K2Sc2SnSe6 (space group C2/m) was studied in ML-r²SCAN+rVV10, where its density-of-states mass md* for holes equals 1.93 m0.
Within ML-r²SCAN+rVV10, InSbI6 (space group C2/m) is found to have a density-of-states mass md* for holes of 2.33 m0.
Within ML-r²SCAN+rVV10, C14H16CdN10O8 (space group P-1) is found to have a density-of-states mass md* for holes of 9.8 m0.
SrPdGe2O7 (space group C2) was studied in ML-DFT-r2SCAN, where its density-of-states mass md* for holes equals 5.2 m0.